compound  symmetry  functional  dip reflectivity R_dip [%]
NRhIn5  #123  ML-r2SCAN  50.0